Learned estimates of DFT results (not calculations)

At the ML-DFT (r2SCAN) level, Na3La2BrO5 in P-6m2 shows a F_vib(1000 K) of -323 meV per atom.